Surrogate-model predictions

surrogate HSE06 run on monoclinic HfO2 [P21/c], Ba on Hf's site next to Cu on Hf's site finished: binding energy (positive if they attract) (Ba_Hf(-2) + Cu_Hf(-3) → Ba_Hf–Cu_Hf(-5)) = -0.5 eV